Values estimated by a neural network (not simulated directly):

Task: estimate the ML-r²SCAN result for Ni<sub>2</sub>B deposited on c-BN(110).
Answer: interface energy 4.06 J/m²

Q: What does ML-r²SCAN+D3 give for glassy Te<sub>66</sub>As<sub>34</sub> (remark: a learned potential made the glass)?
A: The estimated gap without tail states is 0.94 eV.

Task: estimate the ML-r²SCAN result for amorphous Nb77B23 (remark: a learned potential made the glass).
Answer: density 7.77 g/cm³

Q: What does ML-r²SCAN give for tetragonal Yb<sub>3</sub>In<sub>3</sub>Ag<sub>2</sub>Sn<sub>6</sub>Pt<sub>4</sub> (space group P4/mmm)?
A: The energy of formation is -0.61 eV per atom.

Task: estimate the ML-r²SCAN result for orthorhombic Hf<sub>2</sub>TiIn<sub>3</sub> (space group Cmmm).
Answer: plasma frequency 3.92 eV

Q: What does ML-r²SCAN with hybrid band edges give for amorphous Si0.7Ti0.3O1.71N0.19 on 4H-SiC (remark: a learned potential made the glass; this method failed a lab check)?
A: The electron barrier is 1.06 eV.

Task: estimate the ML-r²SCAN+rVV10 result for two-layer Bi<sub>2</sub>Te<sub>2</sub>S (remark: this method failed a lab check).
Answer: work of separation 0.289 J/m²

Q: What does ML-r²SCAN give for monoclinic Mg<sub>3</sub>CoZn (space group C2/m)?
A: The plasma frequency is 3.66 eV.